1. B3 magnesium telluride, selenium atom occupying a tellurium lattice site (Se_Te): ML-DD-RSH-CAM (remark: further charges may be stable) transition level above valence band (0/-1) 3.69 eV
2. Li(110) coating on molybdenum disilicide-structured MoSi2(101): ML-r2SCAN+rVV10 (remark: this method failed a lab check) work of separation 2.38 J/m²
3. Al2BeZn in P4/mmm: ML-r²SCAN bulk modulus 95 GPa
4. FrTlO6 in P-3: ML-r²SCAN mean electron mass 2.28 electron masses